Estimates, from a fitted model

# ML-estimated compression modulus [gigapascals]; ML-estimated Debye temperature θ_D [K]; ML-estimated heat of formation [eV/atom]
TeMo: 48.2 190 -0.26
NaVSi0.8Ge1.2O6: 112 540 -2.5
YCo13: 159 410 -0.08
Na5BaF9: 41.5 330 -3.0
In2Ru2O7: 215 490 -1.5
Sm2(SO4)3: 53 350 -2.4
GdO: 150 370 -3.1
cubic TaCu (No. 221): 177 280 0.03
LiBC4N3.2O0.8: 22.2 270 -0.22
Li2VCl7: 14.6 210 -1.5
HgSb: 40.0 140 0.01
tetragonal PAsS (No. 129): 14.7 210 -0.18
Cs6ZnS4: 18.0 140 -1.3
Dy2Zr2O7: 169 520 -3.8
monoclinic Rb3SiTe3 (No. 15): 14.1 130 -1.0
Dy5MgVRu: 60 200 -0.19
WS0.05Se1.95: 51 230 -0.64
Rb6Mg3Ga2H18: 24.1 320 -0.31
TlZn2Ni3Pd9: 165 290 -0.25
Cs2PdO3: 29.9 170 -1.2
NdAlP: 83 350 -1.2
Zn2Br: 29.1 190 -0.54
Ce6Ru7Al16: 106 300 -0.67
Si0.3Al0.7O1.984H0.019: 184 860 -3.2
In0.9177Al0.0093Te: 28.6 160 -0.38
YbY4O3: 93 330 -2.5
K0.96Rb0.04Na3Cr2O6: 56 400 -2.1
YV5Ga2Ag2O18: 91 380 -2.3
Pt0.2Mo0.8: 292 350 -0.09
hexagonal Fe5Ti3O12(O2) (No. 176): 180 590 -2.3
Ba0.24La0.76MnO2.833: 137 440 -2.9
Be2Si0.75Ru0.25O4: 173 810 -2.9